{"compound": "junction between Si0.6875Ge0.1875Sn0.125 and Ge0.5Si0.5 on Si0.75Ge0.25(001)", "method": "ML-HSE06 + SOC", "remark": "this method failed a lab check", "electron barrier from the first layer into the second [eV]": 0.14}
{"compound": "junction between Ga0.4375In0.5625As and Ga0.3125Al0.6875P on GaSb(001)", "method": "ML-HSE06 + SOC", "remark": "this method failed a lab check", "electron barrier from the first layer into the second [eV]": 0.43}
{"compound": "In0.25Ga0.75As/In0.375Al0.625As0.5P0.5 on InP(110)", "method": "ML-HSE06 + SOC", "remark": "this method failed a lab check", "electron barrier from the first layer into the second [eV]": 0.73}
{"compound": "junction between GaSb and Al0.75In0.25As on Si(110)", "method": "ML-HSE06 + SOC", "remark": "this method failed a lab check", "electron barrier from the first layer into the second [eV]": 0.08}